Neural-network predictions for possibly hypothetical materials.

With ML-r2SCAN, quasi-harmonic to first order, we obtain for Ba2EuSbO6 in Fm-3m a mean linear thermal expansion coefficient at 300 K from r2SCAN of 9 ppm/°C.
With ML-r²SCAN, we obtain for Y10MgAs2Rh3 in I4/mmm a direction-averaged coefficient of linear thermal expansion (CLTE) at 300 K of 12 ppm/°C.
Calculations on Cr7Co10Ni26 intermetallic in P21/m with ML-r2SCAN, quasi-harmonic to first order yield a mean linear thermal expansion coefficient at 300 K from r2SCAN of 12 ppm/°C.
Calculations on the sodium tantalum oxide Na3TaO4 in I-43m with ML-r²SCAN yield a direction-averaged coefficient of linear thermal expansion (CLTE) at 300 K of 19 ppm/°C.
Calculations on the silver gallium sulfide AgGaS2 in I-42d with ML-r²SCAN yield a direction-averaged coefficient of linear thermal expansion (CLTE) at 300 K of 7 ppm/°C.
With ML-r2SCAN, quasi-harmonic to first order, we obtain for La2Ga3Cu9Sn in P21/m a mean linear thermal expansion coefficient at 300 K from r2SCAN of 16 ppm/°C.
With ML-r2SCAN, quasi-harmonic to first order, we obtain for MnFe6GeSbRh3 in Fm-3m a mean linear thermal expansion coefficient at 300 K from r2SCAN of 12 ppm/°C.
With ML-r2SCAN, quasi-harmonic to first order, we obtain for Fe2Ge2PdO9 in P42/mnm a mean linear thermal expansion coefficient at 300 K from r2SCAN of 6 ppm/°C.